Formula; Symmetry; Method; Static dielectric constant
Cr2 F12 Ni1; #2; ML-r2SCAN+U+rVV10 and HSE06; 5.45
Br2 Ca2 O1; #14; ML-PBE0; 9.0